Output of a DFT surrogate for materials that may not exist (not first-principles results):

With ML-r2SCAN+rVV10, we obtain for cubic vanadium(110) on top of orthorhombic germanium selenide (100) (remark: this method failed a lab check) a work of separation of 2.79 J/m^2.
With ML-HSE06 with spin–orbit coupling, we obtain for AlSb0.8125As0.1875/InP0.25As0.75, strained to In0.5Al0.5As (001) (remark: this method failed a lab check) an E_v(AlAs0.1875Sb0.8125) - E_v(InAs0.75P0.25) of 0.30 eV.
Calculations on magnesium cadmium oxide (MgCd2O3) (P-3m1) with ML-r²SCAN yield a heat of formation of -1.77 eV per atom.
Calculations on lanthanum gold oxide (LaAuO3) (Pbcm) with ML-r2SCANh yield a predicted bandgap energy of 3.24 eV.
With ML-r²SCAN, we obtain for the Si–Sn antisite pair in tin silicide (SnSi3) (R-3m) (charge: 0) a close anti-site pair energy of 0.05 eV.
Calculations on intermetallic Sc6RuZn (I4/mmm) with ML-r²SCAN yield a Drude plasma frequency of 2.17 eV.
Calculations on intermetallic Cu12MnAl3 (P2/m) with ML-r²SCAN yield a predicted bandgap energy of 0.00 eV.
With ML-r2SCAN+rVV10 with HSE06 band edges, we obtain for a missing S atom in RbBiSeS (R3m) (remark: further charges may be stable) a transition level ε(0/-) measured from the VBM of 1.76 eV.
Calculations on tetragonal tantalum dioxide (100) on top of orthorhombic platinum silicide (101) with ML-r2SCAN+rVV10 (remark: this method failed a lab check) yield a work of separation of 1.35 J/m^2.
Calculations on aluminum nitride/Ga0.8125In0.1875N, strained to AlN (10−10) with ML-HSE06 with spin–orbit coupling (remark: this method failed a lab check) yield an E_c(In0.1875Ga0.8125N) - E_c(AlN) of -1.58 eV.
Calculations on Sb dissolved in Ti at 900 K with ML-r²SCAN yield a Gibbs free energy of grain boundary segregation of -0.30 eV.
Calculations on Sr2ZnSbN (P21/m) (at T = 300 K) with ML-r²SCAN yield a phonon thermal conductivity of the isotopically pure crystal of 2.99 W/m-K.
Calculations on Ga0.75In0.25As/GaSb0.5P0.5, strained to InP (110) with ML-HSE06 with spin–orbit coupling (remark: this method failed a lab check) yield an E_v(In0.25Ga0.75As) - E_v(GaP0.5Sb0.5) of -0.21 eV.
With ML-r2SCAN+rVV10 with HSE06 band edges, we obtain for orthorhombic lithium triborate (210) on top of silica(001) (P41212) an E_v(LiB3O5) - E_v(SiO2) of 0.61 eV.
Calculations on the zirconia–Bi3Pt interface, interfacial oxygen 4.5 nm⁻² with ML-r²SCAN (remark: a learned potential made the glass) yield an ideal work of separation with unrelaxed surfaces of 2.08 J/m^2.
Calculations on the (210) surface of Cd4MgSe5 (I-4) with ML-r2SCAN+rVV10 yield an ionization energy of 6.08 eV.
With ML-HSE06 with spin–orbit coupling, we obtain for gallium antimonide/Al0.3125Ga0.6875As0.625P0.25Sb0.125, strained to GaAs (001) (remark: this method failed a lab check) an E_v(GaSb) - E_v(Al0.3125Ga0.6875As0.625P0.25Sb0.125) of 1.20 eV.
With ML-r2SCAN+rVV10, we obtain for cubic xenon(100) on top of tetragonal tellurium dioxide (100), coincidence cell 2 (remark: this method failed a lab check) a work of separation of 0.12 J/m^2.
Calculations on the (001) surface of Na3Ta7N12 (C2/m) with ML-r²SCAN yield a workfunction of 2.45 eV.
Calculations on intermetallic SrLa2Ni9 (R-3m) with ML-r²SCAN yield a Drude plasma frequency of 2.42 eV.
Calculations on intermetallic Al3Fe25Pd2Pt30 (I-4m2) with ML-r²SCAN yield a Drude plasma frequency of 4.37 eV.
With ML-r²SCAN, we obtain for the (110) surface of Pd2AuGa (F-43m) a workfunction of 4.87 eV.
Calculations on a neutral missing Te atom in TaAgTe2O2 (P4/mmm) (at the Te-rich extreme) with ML-r2SCAN+rVV10 yield a ΔE_f of 0.49 eV.
Calculations on Li2B2Ti3O10(103) (I4/mmm) (from the bulk band edges) with ML-r²SCAN yield an ionization energy of 7.11 eV.
Calculations on Pb2TmSbO6 (C2/m) with ML-r²SCAN (remark: 4f levels left out) yield a predicted bandgap energy of 2.92 eV.
With ML-r2SCAN+rVV10, we obtain for AsTeF (F-43m) a G-modulus of 9.1 GPa.
With ML-r²SCAN, we obtain for La5Pd2In (I4/mcm) a B_0 of 47.4 GPa.
With ML-r²SCAN, we obtain for Ca6SbAs2P (P21) an ε_inf of 7.68.
Calculations on melt-quenched amorphous Co65B19Al16 with ML-r²SCAN (remark: a learned potential made the glass) yield an energy of formation from the elements of -0.08 eV per atom.
With ML-HSE, we obtain for LiAl5Sb5I (R3m) a predicted bandgap energy of 1.70 eV.
With ML-r²SCAN, we obtain for intermetallic CoPt6Zn5 (Immm) a Drude plasma frequency of 4.98 eV.
With ML-r2SCAN+U, we obtain for ScAlFe2Rh4O12 (P-6m2) a heat of formation of -1.80 eV per atom.